Read every value below as a machine-learned estimate of what the stated method would give, not as a calculation or measurement. Some random noise has been added.

For a system consisting of one B atom in place of a host Mo atom adjacent to substitutional C on the Se site in monolayer MoSe2, the ML-predicted HSE06 pair binding strength (energy by which the neutral pair lies below its separate neutral constituents) is 1.2 eV.
System: substitutional Mg on the Si site at the SiGe(001) face beneath a layer of amorphous Dy0.9Si0.1O1.55 (remark: an idealized interface; a learned potential made the glass); functional: ML-predicted r2SCAN; interface segregation energy: -0.4 eV.
The ML-predicted HSE06 data give the defect binding energy (pair and separate parts all uncharged, positive means bound) for the first-neighbour pair formed by vanadium on the Ge sublattice and substitutional Fe in Ge (Fd-3m) as 2.4 eV.
When interstitial Ta placed at the NiSi2-on-Ge(111) interface (remark: an idealized interface) is treated with ML-predicted r2SCAN, the interface segregation energy (lowest-energy interface site minus semiconductor bulk site) is -4.3 eV.
ML-predicted HSE06 | Br occupying one Ge site and the N interstitial side by side in germanium | association energy (energy released on pairing, with all species neutral) | 1.99 eV
In ML-predicted HSE06, the pairwise binding energy associated with a single Ru atom replacing Te and C occupying one Mo site in adjacent positions in the monolayer MoTe2 lattice (remark: all defects neutral) is 2.2 eV.
